Rough figures, taken from calculations and perturbed at random

* hexagonal GaN, P on N's site next to Sn on Ga's site: approximate HSE06 pair binding energy (P_N(0) + Sn_Ga(+1) → P_N–Sn_Ga(+1)) 0.17 eV